{"compound": "orthorhombic Hf6PtC4", "space_group": "Cmcm, No. 63", "method": "ML-r2SCAN meta-GGA", "colour CIELAB (L*)": 72}
{"compound": "tetragonal Y4Cr4SnGe", "space_group": "P42/mnm, No. 136", "method": "ML-r2SCAN meta-GGA", "colour CIELAB (L*)": 74}
{"compound": "monoclinic Cs3CrS4", "space_group": "Cm, No. 8", "method": "ML-r2SCAN+rVV10", "colour CIELAB (L*)": 47}
{"compound": "hexagonal Hf4CuN2La", "space_group": "P-6m2, No. 187", "method": "ML-r2SCAN meta-GGA", "colour CIELAB (L*)": 77}
{"compound": "tetragonal Sr3YIn4", "space_group": "P4/mmm, No. 123", "method": "ML-r2SCAN meta-GGA", "colour CIELAB (L*)": 82}
{"compound": "monoclinic Y3Rh2Zn4", "space_group": "C2/m, No. 12", "method": "ML-r2SCAN meta-GGA", "colour CIELAB (L*)": 80}
{"compound": "orthorhombic Nb12PdSi3", "space_group": "Pmmm, No. 47", "method": "ML-r2SCAN meta-GGA", "colour CIELAB (L*)": 83}
{"compound": "Ta4LaC2Sb", "space_group": "P-6m2", "method": "ML-r2SCAN meta-GGA", "colour CIELAB (L*)": 77}
{"compound": "orthorhombic CaCu2Ni10", "space_group": "Fmmm, No. 69", "method": "ML-r2SCAN meta-GGA", "colour CIELAB (L*)": 82}
{"compound": "trigonal BaLaPd2Si2", "space_group": "P-3m1, No. 164", "method": "ML-r2SCAN meta-GGA", "colour CIELAB (L*)": 79}
{"compound": "orthorhombic YNi4Rh", "space_group": "Cmmm, No. 65", "method": "ML-r2SCAN meta-GGA", "colour CIELAB (L*)": 83}
{"compound": "tetragonal Sc2ZnIr5B2", "space_group": "P4/mbm, No. 127", "method": "ML-r2SCAN meta-GGA", "colour CIELAB (L*)": 77}
{"compound": "orthorhombic YbTi5Zn13GaNi6", "space_group": "Immm, No. 71", "method": "ML-r2SCAN meta-GGA", "colour CIELAB (L*)": 80}
{"compound": "trigonal Mg2Hf3N4", "space_group": "P-3m1, No. 164", "method": "ML-r2SCAN meta-GGA", "colour CIELAB (L*)": 73}
{"compound": "V3Rh4Zn", "space_group": "Pmma", "method": "ML-r2SCAN meta-GGA", "colour CIELAB (L*)": 83}
{"compound": "orthorhombic SrCaTi2Ga4", "space_group": "Amm2, No. 38", "method": "ML-r2SCAN meta-GGA", "colour CIELAB (L*)": 75}
{"compound": "triclinic Th4In2NiPt3", "space_group": "P-1, No. 2", "method": "ML-r2SCAN meta-GGA", "colour CIELAB (L*)": 78}
{"compound": "rhombohedral Pt3Se4", "space_group": "R-3m, No. 166", "method": "ML-r2SCAN meta-GGA", "colour CIELAB (L*)": 81}
{"compound": "tetragonal Rh6MnAl", "space_group": "I4/mmm, No. 139", "method": "ML-r2SCAN meta-GGA", "colour CIELAB (L*)": 87}
{"compound": "SrCaFe2Au4", "space_group": "R-3m", "method": "ML-r2SCAN meta-GGA", "colour CIELAB (L*)": 79}
{"compound": "orthorhombic LaPd2Bi3", "space_group": "Pmc21, No. 26", "method": "ML-r2SCAN meta-GGA", "colour CIELAB (L*)": 79}
{"compound": "Ba2MgAg4Al3", "space_group": "P-4m2", "method": "ML-r2SCAN meta-GGA", "colour CIELAB (L*)": 86}
{"compound": "monoclinic Cu2Fe2Pt", "space_group": "Cm, No. 8", "method": "ML-r2SCAN meta-GGA", "colour CIELAB (L*)": 81}
{"compound": "YScGaAg", "space_group": "P4/mmm", "method": "ML-r2SCAN meta-GGA", "colour CIELAB (L*)": 76}
{"compound": "tetragonal La2Pd3GaSb4", "space_group": "P-4m2, No. 115", "method": "ML-r2SCAN meta-GGA", "colour CIELAB (L*)": 77}
{"compound": "trigonal MnPd3Cu2", "space_group": "P3m1, No. 156", "method": "ML-r2SCAN meta-GGA", "colour CIELAB (L*)": 82}
{"compound": "orthorhombic Rh4GaAu3", "space_group": "Pmm2, No. 25", "method": "ML-r2SCAN meta-GGA", "colour CIELAB (L*)": 84}
{"compound": "monoclinic YRh2Sb", "space_group": "P21/m, No. 11", "method": "ML-r2SCAN meta-GGA", "colour CIELAB (L*)": 76}
{"compound": "trigonal LaNbSiRu", "space_group": "P-3m1, No. 164", "method": "ML-r2SCAN meta-GGA", "colour CIELAB (L*)": 78}
{"compound": "monoclinic CoRh6Pt", "space_group": "C2/m, No. 12", "method": "ML-r2SCAN meta-GGA", "colour CIELAB (L*)": 91}
{"compound": "hexagonal LuInZr2N2", "space_group": "P63/mmc, No. 194", "method": "ML-r2SCAN meta-GGA", "colour CIELAB (L*)": 79}
{"compound": "Nb12NiGe3", "space_group": "Pmmm", "method": "ML-r2SCAN meta-GGA", "colour CIELAB (L*)": 82}